Compound	Functional	Remark	Work of separation [J/m²]
TiS2(0001)/Bi2TeO5(100) interface	ML-r2SCAN+rVV10	this method failed a lab check	0.3
PtSi(100)/ZnIn2Te4(100) interface	ML-r2SCAN+rVV10	this method failed a lab check	1.1